Approximate values: calculated results with some random noise added.

We report the approximate HSE06 + SOC hole barrier from GaAs0.8125P0.1875 into Al0.375Ga0.625As0.875P0.125 for GaAs0.8125P0.1875/Al0.375Ga0.625As0.875P0.125 on GaAs0.875Sb0.125(001) as about 0.3 eV.
For a system consisting of the trigonal HfS2(0001)/rhombohedral KPrO2(0001) interface, the approximate r2SCAN+rVV10 work of interfacial separation is 0.3 J/m^2.
Note on the Rh impurity in Ag at T = 900 K: grain-boundary segregation free energy ΔG_seg with approximate r2SCAN is about -0.1 eV.
The value we adopt for the approximate r2SCAN migration barrier in all three dimensions of vanadium diffusing interstitially in 3C-silicon carbide (2+ charge state, unpaired electrons: 3) (remark: If the spin changes on the way, to 1 unpaired electrons, the barrier in r2SCAN could be as low as 2.49 eV; If the spin changes on the way, to 1 unpaired electrons, the barrier in HSE06 could be as low as 2.58 eV) is about 2.93 eV.
In approximate HSE06, the metastable (3+/2+) thermodynamic transition level above the valence band edge associated with Hf-site Si next to O-site N in o-hafnium oxide (No. 29) is 1.84 eV.
As for v_{W}-mediated Re_{W} diffusion in bcc tungsten (remark: The final single points moved r2SCAN's barrier by +0.27 eV, so it depends on the k-points, or on which electronic state a run finds), the migration barrier in all three dimensions with approximate r2SCAN comes out at about 2.47 eV.
Approximate PBE0 predicts the (0/−) thermodynamic transition level above the valence band edge for a missing B atom next to B-site Si in c-boron nitride to be 2.96 eV.
Applied to H at an interstitial site next to a missing Zn atom in ZnTe (zinc telluride) (No. 216), approximate HSE06 gives the (0/−) thermodynamic transition level below the conduction band edge as about 2.46 eV.
The hole barrier from Mo0.5W0.5Se2 into BiOI obtained with approximate r2SCAN+rVV10 with HSE06 band edges for the 2D heterostructure BiOI/Mo0.5W0.5Se2 (remark: this method failed a lab check: barrier for holes) is about 1.18 eV.
